Machine-learning estimates, not calculations

estimated hybrid DFT (HSE06) gives Zr interstitial migration in zincblende ZnS (F4̄3m) (charge state +4) a migration barrier of 1.87 eV.
ML-hybrid DFT (HSE06) gives Mn migration by the interstitial mechanism in GeO2 (P42/mnm) (rutile, charge +1) a migration barrier of 0.65 eV.
surrogate hybrid DFT (HSE06) predicts that O-vacancy-assisted migration of O-site C in tetragonal ZrO₂ (P4₂/nmc) (charge state 0) has a migration barrier of 1.45 eV.
ML-DFT (r2SCAN) gives Cr migration by the interstitial mechanism in GaAs (F-43m) (zinc-blende, charge +3) a migration barrier of 1.31 eV.
ML-estimated DFT (r2SCAN) gives Si-vacancy-assisted migration of Si-site Ta in fluorite-type CoSi₂ (Fm3̄m) a migration barrier of 2.06 eV.
ML-estimated hybrid DFT (HSE06) predicts that As migration by the vacancy mechanism in SiO2 (P3221) (α-quartz, on O's site, paired with a vacancy of O, charge +3) has a migration barrier of 3.66 eV.
ML-predicted hybrid DFT (HSE06) gives O-vacancy-assisted migration of O-site C in tetragonal SnO (P4/nmm) (charge state 0) a migration barrier of 1.56 eV.
ML-estimated hybrid DFT (HSE06) predicts that C interstitial migration in diamond-cubic Si (Fd3̄m) (charge state -2) has a migration barrier of 0.74 eV.
estimated DFT (r2SCAN) gives Mn interstitial migration in 3C-SiC (F4̄3m) (charge state 0) a migration barrier of 2.44 eV.
ML-DFT (r2SCAN) gives Pd interstitial migration in β-Ga₂O₃ (C2/m) (charge state +2) a migration barrier of 0.83 eV.
surrogate DFT (r2SCAN) predicts that In interstitial migration in fluorite-type CaF₂ (Fm3̄m) (charge state +1) has a migration barrier of 1.16 eV.
surrogate DFT (r2SCAN) predicts that Ru interstitial migration in diamond-cubic C (Fd3̄m) (charge state +2) has a migration barrier of 3.15 eV.
estimated DFT (r2SCAN) gives C migration by the interstitial mechanism in ZrSiO4 (I41/amd) (zircon-type, charge +4) a migration barrier of 1.78 eV.
ML-estimated DFT (r2SCAN) predicts that Si interstitial migration in ordered ferroelectric ZrHfO₄ (Pc) (charge state 0) has a migration barrier of 1.25 eV.
surrogate hybrid DFT (HSE06) gives Br interstitial migration in zincblende AlAs (F4̄3m) (charge state -1) a migration barrier of 1.06 eV.
ML-estimated DFT (r2SCAN) gives In-vacancy-assisted migration of In-site Ba in bixbyite In₂O₃ (Ia3̄) (charge state -4) a migration barrier of 2.53 eV.
ML-predicted DFT (r2SCAN) gives Fe migration by the interstitial mechanism in Al2O3 (C2/m) (θ-phase, charge 0) a migration barrier of 0.14 eV.
ML-estimated DFT (r2SCAN) gives Se interstitial migration in wurtzite ZnO (P6₃mc) (charge state 0) a migration barrier of 0.83 eV.
surrogate DFT (r2SCAN) predicts that Mn interstitial migration in zircon-type HfSiO₄ (I4₁/amd) (charge state +3) has a migration barrier of 0.63 eV.
ML-predicted DFT (r2SCAN) gives Ag-vacancy-assisted migration of Ag-site Mo in fcc Ag (Fm3̄m) a migration barrier of 0.83 eV.
ML-predicted hybrid DFT (HSE06) gives Zr migration by the vacancy mechanism in ZnSe (F-43m) (zinc-blende, on Zn's site, paired with a vacancy of Zn, charge 0) a migration barrier of 1.66 eV.
surrogate DFT (r2SCAN) predicts that Nb interstitial migration in β-Si₃N₄ (P6₃/m) (charge state +2) has a migration barrier of 1.22 eV.
ML-predicted DFT (r2SCAN) predicts that Pt migration by the interstitial mechanism in LiTaO3 (R3c) (rhombohedral, charge +1) has a migration barrier of 1.54 eV.
ML-DFT (r2SCAN) gives As migration by the interstitial mechanism in AlN (P63mc) (wurtzite, charge +1) a migration barrier of 1.13 eV.
surrogate DFT (r2SCAN) gives vanadium interstitial migration in cuprite Cu₂O (Pn3̄m) (charge state +4) a migration barrier of 0.95 eV.
surrogate hybrid DFT (HSE06) predicts that Ru interstitial migration in zincblende GaSb (F4̄3m) (charge state 0) has a migration barrier of 0.84 eV.
estimated hybrid DFT (HSE06) gives Br interstitial migration in bixbyite Sc₂O₃ (Ia3̄) (charge state -1) a migration barrier of 1.63 eV.
ML-estimated DFT (r2SCAN) predicts that O interstitial migration in diamond-cubic Ge (Fd3̄m) (charge state -2) has a migration barrier of 1.37 eV.
ML-estimated hybrid DFT (HSE06) predicts that Re interstitial migration in rutile SnO₂ (P4₂/mnm) (charge state +3) has a migration barrier of 1.66 eV.
estimated DFT (r2SCAN) gives Ru interstitial migration in zincblende GaP (F4̄3m) (charge state 0) a migration barrier of 0.93 eV.
ML-predicted DFT (r2SCAN) gives Ni migration by the interstitial mechanism in TiO2 (P42/mnm) (rutile, charge +4) a migration barrier of 1.86 eV.
surrogate DFT (r2SCAN) gives H interstitial migration in zincblende InP (F4̄3m) (charge state -1) a migration barrier of 1.17 eV.